Values estimated by a neural network for known or invented materials (not first-principles results):

crystal, method, remark, work of separation (WoS) [J/m²]
tetragonal Hf2Si(211) grown on α-MoB(001), ML-r2SCAN+rVV10, this method failed a lab check, 4.32
I-43d Bi4Si3O12(100) on P63/mmc InSe(0001), ML-r2SCAN+rVV10, this method failed a lab check, 0.14
cubic SrF2(110) grown on orthorhombic Si2N2O(100), ML-r2SCAN+rVV10, this method failed a lab check, 1.31
hexagonal ZnO(10-10) grown on tetragonal CuGaSe2(101), ML-r2SCAN+rVV10, this method failed a lab check, 0.89
F-43m NiMnSb(111) on Pmmn Cu3Al(001), ML-r2SCAN+rVV10, this method failed a lab check, 2.74
P63/mmc WS2(0001) on I-42d CuInSe2(110), ML-r2SCAN+rVV10, this method failed a lab check, 0.24
cubic CsF(100) grown on monoclinic LuNbO4(010), ML-r2SCAN+rVV10, this method failed a lab check, 0.58
hexagonal SrCuAs(10-12) grown on tetragonal RbN3(112), ML-r2SCAN+rVV10, this method failed a lab check, 0.65
hexagonal NbAu2(11-20) grown on monoclinic TaAs2(100), ML-r2SCAN+rVV10, this method failed a lab check, 2.92
hexagonal Mg(0001) grown on orthorhombic NiSi(001), ML-r2SCAN+rVV10, this method failed a lab check, 2.18
bcc Na(110) grown on skutterudite CoSb3(110), ML-r2SCAN+rVV10, this method failed a lab check, 1.34
A15 Nb3Te(111) grown on rhombohedral AgInO2(11-20), ML-r2SCAN+rVV10, this method failed a lab check, 3.49